| Crystal | Functional | Predicted band gap Eg of GaAs0.8125Sb0.1875 [eV] |
|---|---|---|
| GaAs0.8125Sb0.1875/Si0.3125Ge0.6875 on GaAs(001) | ML-HSE06 with spin–orbit coupling | 0.98 |